crystal; method; remark; Young's modulus of elasticity [GPa]
amorphous Si78P11Ca11 oxide; ML-r2SCAN+rVV10; a learned potential made the glass; 62